Task: estimate the ML-r²SCAN result for Cs3Ca2NpO6 (P-3).
Answer: electron density of states mass 8.6 m_e

Q: What does ML-r2SCAN+rVV10 give for C₁₃H₁₃F₂BiO₅ (No. 2)?
A: The electron density of states mass is 6.2 m_e.

Q: What does ML-r²SCAN give for RuInBa₂O₆ (No. 14)?
A: The electron density of states mass is 3.2 m_e.

Task: estimate the ML-r2SCAN+rVV10 result for CeMnBr6 (P-31m).
Answer: electron density of states mass 29 m_e

Task: estimate the ML-r²SCAN result for AgLa₂Li₃Cs₂As₄ (No. 2).
Answer: electron density of states mass 1.53 m_e

Task: estimate the ML-r2SCAN+rVV10 result for ordered Cs₂RbP₀.₅Sb₀.₅ (No. 187).
Answer: electron density of states mass 0.207 m_e

Q: What does ML-r2SCAN+rVV10 give for C12H14CaN2O8 (C2/m)?
A: The electron density of states mass is 6.9 m_e.

Task: estimate the ML-r2SCAN+U result for Ca₃La₃Te₆AuO₂₀ (No. 99).
Answer: electron density of states mass 1.84 m_e

Task: estimate the ML-r²SCAN result for LiCu₄As₃O₁₂ (No. 15).
Answer: electron density of states mass 9.6 m_e

Task: estimate the ML-r2SCAN+rVV10 result for ordered Mg₂AsI₀.₅Br₀.₅ (No. 10).
Answer: electron density of states mass 0.45 m_e

Task: estimate the ML-r2SCAN+U result for Cr₃HgLa₄O₁₂ (No. 2).
Answer: electron density of states mass 3.7 m_e

Q: What does ML-r²SCAN give for BeMn₂CaNa₄As₂P₂ (No. 146)?
A: The electron density of states mass is 3.1 m_e.

Q: What does ML-r²SCAN give for CrY₆Ge₂S₁₄ (No. 1)?
A: The electron density of states mass is 3.9 m_e.

Q: What does ML-r2SCAN+rVV10 give for HgCs₂Br₂F₂ (No. 139)?
A: The electron density of states mass is 0.55 m_e.

Q: What does ML-r2SCAN+rVV10 give for C₁₂H₁₀BrNS (No. 2)?
A: The electron density of states mass is 5.6 m_e.

Q: What does ML-r2SCAN+U give for W₃Ni₃Co₃Sc₃O₂₀ (No. 91)?
A: The electron density of states mass is 4.9 m_e.

Q: What does ML-r2SCAN+rVV10 give for Bi₂NiF₁₂ (No. 2)?
A: The electron density of states mass is 0.81 m_e.

Q: What does ML-r2SCAN+rVV10 give for C₁₁H₇N (No. 4)?
A: The electron density of states mass is 5.4 m_e.

Task: estimate the ML-r2SCAN+U result for Co₂As₂O₇ (No. 14).
Answer: electron density of states mass 0.43 m_e

Task: estimate the ML-r2SCAN+rVV10 result for MoBeS₄ (No. 187).
Answer: electron density of states mass 2.40 m_e

Q: What does ML-r2SCAN+rVV10 give for Cd₂Rb₃F₇ (No. 139)?
A: The electron density of states mass is 0.57 m_e.

Q: What does ML-r2SCAN+U give for Mn₈BiLa₃O₂₀ (No. 6)?
A: The electron density of states mass is 6.6 m_e.

Q: What does ML-r2SCAN+rVV10 give for ordered GaSe₀.₅S₂.₅ (No. 1)?
A: The electron density of states mass is 2.00 m_e.

Task: estimate the ML-r2SCAN+rVV10 result for BaIn3GaS7 (Pmn21).
Answer: electron density of states mass 0.29 m_e

Task: estimate the ML-r2SCAN+rVV10 result for As₂H₈RuCl₆ (No. 225).
Answer: electron density of states mass 4.3 m_e

Q: What does ML-r²SCAN give for Na₂P₂H₄RuSe₆ (No. 15)?
A: The electron density of states mass is 2.04 m_e.

Task: estimate the ML-r²SCAN result for Ca₃GeTe₂Se₂ (No. 25).
Answer: electron density of states mass 0.75 m_e

Task: estimate the ML-r2SCAN+U result for GaCO₃ (No. 148).
Answer: electron density of states mass 1.32 m_e

Task: estimate the ML-r2SCAN+U+rVV10 result for CrAlCsCl₆ (No. 5).
Answer: electron density of states mass 8.8 m_e

Task: estimate the ML-r²SCAN result for TlCa2AtO6 (P1).
Answer: electron density of states mass 0.86 m_e

Q: What does ML-r2SCAN+rVV10 give for Fr2Ca2BiSb (P4mm)?
A: The electron density of states mass is 0.207 m_e.

Q: What does ML-r²SCAN give for Ag₂RbAsO₄ (No. 121)?
A: The electron density of states mass is 0.33 m_e.